ML-r²SCAN+rVV10 predicts that glassy In2O3-SiO2-ZnO-TeO2 (molar ratio 36.1:46.3:9.5:8.2) (remark: a learned potential made the glass) has a formation energy of -2.20 eV/atom.
ML-r²SCAN+U+rVV10 predicts that triclinic ZrFN2 (space group P-1) has a shear modulus of 39.8 GPa.
ML-r²SCAN predicts that a dilute Pd solute in Sn (space group Fm-3m) has a heat of solution from its element of -0.44 eV.
ML-r²SCAN gives the (100) surface of K2RbAg (space group P21/m) a work function of 2.04 eV.
ML-r²SCAN predicts that the uranium–lead anti-site defect pair in rhombohedral Rb2PbU3O12 (space group R-3m) (charge: 0) has an energy to exchange two nearby atoms of 1.15 eV.
ML-HSE06 + SOC gives the In0.375Ga0.625As0.125Sb0.875/AlAs0.1875P0.0625Sb0.75 heterojunction, (110) orientation, at the in-plane lattice constant of InP0.5625Sb0.4375 (remark: this method failed a lab check) a hole barrier from the first layer into the second of 0.50 eV.
ML-r²SCAN gives Ba2ZnAs2 (space group Ibam) a static permittivity of 20.9.
ML-r²SCAN gives a film of Rh2Si on AlGaN2(000-1) an interface energy of 2.15 J/m².
ML-r²SCAN predicts that monoclinic Cs6ScBPd9S15 (space group C2/m) has a static permittivity of 9.5.
ML-HSE06 gives the point defect Zn_Mg in monoclinic Mg6SeS5 (space group C2/m) (remark: further charges may be stable) a transition level above valence band (+1/0) of 0.09 eV.
ML-r²SCAN predicts that hexagonal Hf3Cu2In3 (space group P-62m) has a plasma frequency of 3.18 eV.
ML-r²SCAN predicts that ReGa on a-ZrO2 (remark: a learned potential made the glass) has a unrelaxed work of separation of 0.92 J/m².
ML-r²SCAN gives monoclinic La2Sc2Cu3 (space group C2/m) a shear modulus of 19.8 GPa.
ML-r²SCAN with HSE06's shift predicts that glassy Ta0.7Mg0.24K0.06O0.87N0.77 (remark: a learned potential made the glass; this method failed a lab check) has an estimated Tauc gap of 3.30 eV.
ML-r²SCAN predicts that Sc6AgAl3 (space group P21/m) has a plasma frequency of 1.64 eV.
ML-r²SCAN+rVV10 predicts that glassy W55S28Ge17 (remark: a learned potential made the glass) has a formation energy of 0.03 eV/atom.
ML-r²SCAN+rVV10 predicts that the interface between Cu3Au(111) and B-terminated Ta2B(001) (remark: this method failed a lab check) has a work of separation of 3.50 J/m².
ML-r²SCAN predicts that the rhombohedral MgTiO3(10-11) surface (space group R-3) has a surface energy of 1.35 J/m².
ML-r²SCAN+rVV10 gives the interface between Au(111) and CaZrO3(001) (remark: this method failed a lab check) a work of separation of 0.84 J/m².
ML-r²SCAN+rVV10 gives the hexagonal K6Na3AlSb4(0001) surface (space group P6_3/mmc) a surface energy of 0.35 J/m².
ML-r²SCAN+rVV10 gives monoclinic Y2Ca3Sb4 (space group P2_1/c) an energy of formation of -1.28 eV per atom.
ML-r²SCAN with HSE06 band edges predicts that the point defect Sb_Sn in monoclinic TiSnO4 (space group Cm) (growth conditions most conducive to defect formation) (remark: further charges may be stable) has a formation energy with Fermi level in mid gap of -1.18 eV.
ML-r²SCAN+rVV10 predicts that orthorhombic BaHF3 (space group Pnma) has a bulk modulus of 47.6 GPa.
ML-r²SCAN predicts that rhombohedral Sc2CaPd8Pt (space group R-3m) has a plasma frequency of 3.29 eV.